compound, symmetry, system, theory, defect formation enthalpy ΔH_f [eV]
ZnCo₂Al₆O₁₂, I4₁/amd, "neutral V_O defect, O-rich", ML-r2SCAN+U, 6.21
Ti₃Nb₃Sb₂, R32, "neutral V_Sb defect, Sb-rich", ML-r²SCAN, 4.28